Machine-learning estimates, not calculations

[ML-r2SCAN+rVV10] P2/c InTaO4(110) on R-3m KPrS2(10-14): work of separation = 0.88 J/m²
[ML-r2SCAN+rVV10] antifluorite Na2O(111)/orthorhombic RbO(011) stack: work of separation = 0.24 J/m²
[ML-r2SCAN+rVV10] body-centered cubic W(110)/cubic CsHgF3(110) stack (remark: this method failed a lab check: work of separation): work of separation = 2.64 J/m²
[ML-r2SCAN+rVV10] antifluorite Rh2P(100)/cubic MgAg(100) stack: work of separation = 3.51 J/m²
[ML-r2SCAN+rVV10] Cd(0001) in contact with CrB-type NbB(111) (remark: this method has passed no lab check, and failed one on pairs that react): work of separation = 2.1 J/m²
[ML-r2SCAN+rVV10] cubic LaZn(100)/wurtzite-derived Mg2PN3(100) stack (remark: this method failed a lab check: work of separation): work of separation = 1.68 J/m²
[ML-r2SCAN+rVV10] cubic LaH2(110)/cubic SrHg(100) stack: work of separation = 1.1 J/m²
[ML-r2SCAN+rVV10] hcp Er(10-10)/orthorhombic Zr3AlN(001) stack: work of separation = 2.71 J/m²
[ML-r2SCAN+rVV10] tetragonal ZrAl3(001)/Pu2C3-type Y2C3(100) stack: work of separation = 2.34 J/m²
[ML-r2SCAN+rVV10] cubic GaSb(111)A/cubic GeTe(111) stack: work of separation = 0.75 J/m²
[ML-r2SCAN+rVV10] CsCl-type YbPd(111)/rhombohedral Bi2Se3(0001) stack (remark: this method failed a lab check: work of separation): work of separation = 1.42 J/m²
[ML-r2SCAN+rVV10] cubic Ge(110)/orthorhombic SiSe2(100) stack: work of separation = 0.22 J/m²